{"compound": "Ba5AuIn4", "space_group": "P4/mmm", "method": "ML-DFT-r2SCAN", "D(EF) [per eV per atom]": 0.7}
{"compound": "Ba2Pd3PtSn4", "space_group": "P-4m2", "method": "ML-DFT-r2SCAN", "remark": "probably metallic, and in good metals electrons carry most of the heat", "minimum phonon thermal conductivity [W/m·K]": 0.43}
{"compound": "AsIrPd2Se", "space_group": "P1", "method": "ML-DFT-r2SCAN", "elastic stiffness C11 [GPa]": 194}
{"compound": "LaY2ScC", "space_group": "P4/mmm", "method": "ML-DFT-r2SCAN", "absorptive part of the interband relative permittivity at 0.75 eV": 28}
{"compound": "ZnWSe4", "space_group": "P-6m2", "method": "ML-r2SCAN+rVV10 shifted to the HSE06 gap", "photon energy at which the direct absorption coefficient reaches 1 μm⁻¹ [eV]": 1.4}
{"compound": "Nd2MnTiO6", "space_group": "P2_1/c", "method": "ML-r2SCAN+U", "remark": "4f levels left out", "estimated minimum direct energy gap [eV]": 2.3}
{"compound": "ordered Rb0.5Na0.5AlTe2", "space_group": "C2/c", "method": "ML-r2SCAN+rVV10", "elastic stiffness C11 [GPa]": 34}
{"compound": "K6Ca2Zr6O17", "space_group": "P21/c", "method": "ML-HSE06, of the electrons alone, at long wavelengths", "n": 1.9}